Machine-learning estimates, not calculations

{"formula": "film of orthorhombic CuSe2 (010) on tetragonal CuGaS2 (110)", "xc": "surrogate r2SCAN+rVV10", "remark": "this method failed a lab check: work of separation", "work of separation [J/m²]": 0.96}
{"formula": "film of cubic YB12 (100) on Cu3Au-type VIr3 (100)", "xc": "surrogate r2SCAN+rVV10", "work of separation [J/m²]": 6.45}
{"formula": "film of orthorhombic Cu3Sn (100) on monoclinic Pt3Si (11-1)", "xc": "surrogate r2SCAN+rVV10", "work of separation [J/m²]": 3.05}
{"formula": "film of SiO2 (001) (P41212) on wolframite-type InNbO4 (010)", "xc": "surrogate r2SCAN+rVV10", "work of separation [J/m²]": 2.55}